Estimates, from a fitted model

ML-estimated volume per atom [Å³]:
Na-Pt-Ni compound Na2PtNi2 (P-3m1, trigonal) 17.74
Lu3VO6 12.79
C6Ti4N3Se2F2 14.46
Mn2Tl4Cr2S7 (manganese thallium chromium sulfide) 23.2
Rb4ZrS4 (rubidium zirconium sulfide) 34.0
RbEuCr2O8 15.93
Sr3Al2N4 (strontium aluminum nitride) 15.54
ScTa3Se11Au 22.8